Approximate values from a learned model for known or invented materials (not simulated directly):

[ML-r2SCAN+rVV10] Al3Sc(111)/Li3PO4(110) (lithiophosphate structure) (remark: this method failed a lab check): work of separation W_sep = 0.48 J m⁻²
[ML-HSE06+SOC] junction between AlGaSb (87.5% Al) and In0.625Al0.1875Ga0.1875As0.5Sb0.5 on a (001) InP substrate (remark: this method failed a lab check): conduction band discontinuity ΔEc (positive if higher in In0.625Al0.1875Ga0.1875As0.5Sb0.5) = -0.46 eV